Q: What does ML-r²SCAN+rVV10 give for Cr (110) on top of rock salt-type SrO (110) (remark: this method failed a lab check)?
A: The reversible work per unit area to separate the interface into two free surfaces is 1.84 J m⁻².

Q: What does ML-r²SCAN+rVV10 give for Al3Sc (111) on top of GeO2 (110) (rutile type) (remark: this method failed a lab check)?
A: The reversible work per unit area to separate the interface into two free surfaces is 1.79 J m⁻².

Task: estimate the ML-r²SCAN+rVV10 result for Pb (001) on top of rock salt-type ZrN (110) (remark: this method failed a lab check).
Answer: reversible work per unit area to separate the interface into two free surfaces 1.71 J m⁻²

Task: estimate the ML-r²SCAN+rVV10 result for Ti(0001) on TiO2(101) (anatase structure) (remark: this method failed a lab check).
Answer: reversible work per unit area to separate the interface into two free surfaces 2.99 J m⁻²

Task: estimate the ML-r²SCAN+rVV10 result for Ir(001) on Ta-ended Ta2N(10−11) (ε-Fe2N structure) (remark: this method failed a lab check).
Answer: reversible work per unit area to separate the interface into two free surfaces 6.17 J m⁻²

Task: estimate the ML-r²SCAN+rVV10 result for TiN (001) on top of rock salt-type BaO (001) (remark: this method failed a lab check).
Answer: reversible work per unit area to separate the interface into two free surfaces 0.73 J m⁻²

Task: estimate the ML-r²SCAN+rVV10 result for Ag(111) on NaCl(110) (rock salt structure) (remark: this method failed a lab check).
Answer: reversible work per unit area to separate the interface into two free surfaces 0.45 J m⁻²

Task: estimate the ML-r²SCAN+rVV10 result for Tl (0001) on top of V-terminated A15-type V3Si (001) (remark: this method failed a lab check).
Answer: reversible work per unit area to separate the interface into two free surfaces 1.88 J m⁻²